Crystal & Symmetry & Case & Method & Remark & Result \\
\hline
triclinic BaC₆Te & P-1, #2 & Te vacancy migration, path: the easiest & ML-r2SCAN on a learned potential's paths & - & activation energy for migration 1.33 eV \\
Na2LiMgPaNi4S9 & P-1 & - & ML-r2SCAN+rVV10 & - & effective mass of holes 3.3 m₀ \\
tetragonal Br₄PbZn & I4₁/amd, #141 & - & ML-r2SCAN+rVV10 & - & effective mass of electrons 0.88 m₀ \\
Ni16OS15 & P-6m2 & S and Ni on each other's sites, charge: 0 & ML-DFT-r2SCAN & - & close anti-site pair energy 3.39 eV \\
interface between Zr (0001) and olivine-type BeAl₂O₄ (100) & - & - & ML-r2SCAN+rVV10 & this method failed a lab check & separation work 2.25 J/m2 \\
tetragonal Al₆Pd₂Ti₃Zn & P4/mmm, #123 & - & ML-DFT-r2SCAN & - & intrinsic resistivity at 300 K 20.3 μΩ-cm \\
tetragonal Ba₅I₄V & I4/m, #87 & (121) slab & ML-DFT-r2SCAN & - & surface formation energy 0.26 J/m2 \\
SiGe (100) with a PdTe₂ overlayer & - & - & ML-r2SCAN with HSE06 band edges & this method failed a lab check & n-type barrier height 0.65 eV \\
amorphous Y/La-doped Al₂O₃ (8 cation % Y and 2 cation % La) & - & - & ML-r2SCAN+rVV10 & a learned potential made the glass & modulus of elasticity in tension 148 GPa \\
Mo (111)/monolayer Bi₂Te₃ & - & - & ML-r2SCAN+rVV10 & - & rigid work of separation 2.90 J/m2 \\
cubic Ir (100) on a monoclinic CuNbO₃ (110) substrate & - & - & ML-r2SCAN+rVV10 with HSE06 band edges & this method failed a lab check & n-type barrier height 0.87 eV \\
triclinic AsH₉NO₇RbSTe₉ & P-1, #2 & - & ML-r2SCAN+rVV10 & - & effective mass of holes 2.28 m₀ \\
rhombohedral Be₃CaMg₆O₁₂Zn₂ & R3c, #161 & - & ML-DFT-r2SCAN & - & total (electronic + ionic) dielectric constant 10.0 \\
TiMnTlPt3S6 & P-3m1 & - & ML-DFT-r2SCAN & without LO-TO splitting & highest Γ-point phonon frequency 396 cm-1 \\
P63/mmc Co(10-11) on F-43m SiC(110) & - & - & ML-r2SCAN+rVV10 & this method failed a lab check & ideal work of separation (W_sep) 3.69 J/m2 \\
Zn (10-10)/monolayer Sb₂Te₃ & - & - & ML-r2SCAN+rVV10 with HSE06 band edges & this method failed a lab check & n-type barrier height -0.15 eV \\